Estimated by a model fitted to DFT

Calculations on Fm-3m LaSb(100) on Fm-3m VN(100) with surrogate r2SCAN+rVV10 yield a work of interfacial separation of 1.1 J/m^2.